Machine-learning estimates, not calculations

Compound	Functional	Work of separation (WoS) [J/m²]
NbTe2(20-1) [C2/m]/MoO2(010) [P21/c] junction	ML-r²SCAN+rVV10	0.34